GaS (space group P63/mmc), As on S's site by ML-DFT-HSE06 (remark: further charges may be stable) => transition level below conduction band (0/-1) 1.88 eV
Ca9B3As2PSe9 (space group R3), Se on P's site by ML-r2SCAN with HSE06 band edges (remark: further charges may be stable) => transition level below conduction band (0/-1) 0.28 eV
Ba2Si (dibarium silicide) (space group Pnma, #62), Al substituting for Si (Al_Si) by ML-DFT-HSE06 (remark: further charges may be stable) => transition level below conduction band (0/-1) 0.01 eV
ordered ZnTe0.5Se0.5 (space group Cm, #8), Fe substituting for Zn (Fe_Zn) by ML-DFT-HSE06 (remark: further charges may be stable) => transition level below conduction band (0/-1) 0.23 eV
Cu3VSe4 (space group P-43m), interstitial Se by ML-r2SCAN with HSE06 band edges (remark: further charges may be stable) => transition level below conduction band (0/-1) 0.46 eV
LiSi2N3 (space group Cmc2_1, #36), Te substituting for N (Te_N) by ML-r2SCAN with HSE06 band edges (remark: further charges may be stable) => transition level below conduction band (0/-1) 1.88 eV
InTeO3 (space group P21/m), Te vacancy by ML-r2SCAN with HSE06 band edges (remark: further charges may be stable) => transition level below conduction band (0/-1) 1.61 eV
BaCuScTe2Se (space group Cmcm), Mg on Sc's site by ML-DFT-HSE06 (remark: further charges may be stable) => transition level below conduction band (0/-1) 1.03 eV
NiSe2O5 (space group Pbcn), Ni vacancy by ML-r2SCAN with HSE06 band edges (remark: further charges may be stable) => transition level below conduction band (0/-1) 3.52 eV
Al3Fe2Br2O5F3 (space group R-3m), C on O's site by ML-r2SCAN with HSE06 band edges (remark: further charges may be stable) => transition level below conduction band (0/-1) 1.06 eV
BaSr2Si3O9 (space group P-1, #2), Li substituting for Sr (Li_Sr) by ML-r2SCAN with HSE06 band edges (remark: further charges may be stable) => transition level below conduction band (0/-1) 5.05 eV
Be2Ge2As3P (space group C2), Al on Ge's site by ML-DFT-HSE06 (remark: further charges may be stable) => transition level below conduction band (0/-1) 1.30 eV
ZnSnP2 (zinc tin phosphide) (space group I-42d, #122), Al substituting for Sn (Al_Sn) by ML-r2SCAN with HSE06 band edges (remark: further charges may be stable) => transition level below conduction band (0/-1) 1.65 eV
HgVO3 (space group P1, #1), F substituting for O (F_O) by ML-DFT-HSE06 (remark: further charges may be stable) => transition level below conduction band (0/-1) 0.24 eV
Y2O3 (yttria) (space group Ia-3, #206), N substituting for O (N_O) by ML-DFT-HSE06 (remark: further charges may be stable) => transition level below conduction band (0/-1) 3.25 eV
CaAgSbTe3 (space group P2_1/m, #11), Li substituting for Ca (Li_Ca) by ML-DD-RSH-CAM (remark: further charges may be stable) => transition level below conduction band (0/-1) 1.24 eV